compound  space group  system  functional  surface formation energy [J m-2]
Hf<sub>2</sub>CaN<sub>3</sub>  Fddd, No. 70  (001) surface  ML-DFT (r2SCAN)  1.3